Within ML-r²SCAN, Ga4HfO8 (gallium hafnium oxide) (#12) is found to have a widest phonon gap of 11 cm-1.
Ru3Mg7 intermetallic (#229) was studied in ML-r²SCAN, where its widest phonon gap equals 13 cm-1.
K2Be(C2O4)2 (Pnma) was studied in ML-r²SCAN, where its widest phonon gap equals 316 cm-1.
Bi2RuSb2I2 (#8) was studied in ML-r²SCAN, where its widest phonon gap equals 18 cm-1.
SrCa3Mg8As8 (P-3m1) was studied in ML-r²SCAN, where its widest phonon gap equals 6 cm-1.
Zn2Fe3AlO8 (zinc iron aluminum oxide) (#166) was studied in ML-r2SCAN+U, where its widest phonon gap equals 0 cm-1.
Within ML-r²SCAN, In3ScB28O48 (#62) is found to have a widest phonon gap of 113 cm-1.
Na2CrTi2S6 (sodium chromium titanium sulfide) (#12) was studied in ML-r²SCAN, where its widest phonon gap equals 1 cm-1.
SrCa2TeO6 (#2) was studied in ML-r²SCAN, where its widest phonon gap equals 44 cm-1.
Within ML-r²SCAN, CrIrIn intermetallic (#190) is found to have a widest phonon gap of 9 cm-1.
Within ML-r²SCAN, In4SnS3 (Immm) is found to have a widest phonon gap of 2 cm-1.
ordered Am2Mg0.5Zn0.5MnO6 (#146) was studied in ML-r2SCAN+U, where its widest phonon gap equals 22 cm-1.
Zr2Ag2IrS2F11 (C2/m) was studied in ML-r²SCAN, where its widest phonon gap equals 37 cm-1.
Within ML-r²SCAN, SbO (#225) is found to have a widest phonon gap of 39 cm-1.
Within ML-r2SCAN+rVV10, ScAlAs2 (R3m) is found to have a widest phonon gap of 27 cm-1.
Within ML-r2SCAN+rVV10, Mg3TeSe2S (#63) is found to have a widest phonon gap of 9 cm-1.
Within ML-r2SCAN+U, V2ZnTe2O10 (#2) is found to have a widest phonon gap of 10 cm-1.
YNaSeS (#9) was studied in ML-r²SCAN, where its widest phonon gap equals 0 cm-1.
MgNb2Se4 (magnesium niobium selenide) (#58) was studied in ML-r²SCAN, where its widest phonon gap equals 5 cm-1.
Within ML-r2SCAN+rVV10, Si2GeTe5 (#81) is found to have a widest phonon gap of 118 cm-1.
Within ML-r2SCAN+rVV10, Ba2YMnO5 (Cmc21) is found to have a widest phonon gap of 14 cm-1.
Au6Fe2SnS8 (P2) was studied in ML-r²SCAN, where its widest phonon gap equals 53 cm-1.
ordered PbHf0.5Zr0.5N2 (#10) was studied in ML-r²SCAN, where its widest phonon gap equals 8 cm-1.
Within ML-r2SCAN+U, GaCoO(PO4) (P21/c) is found to have a widest phonon gap of 238 cm-1.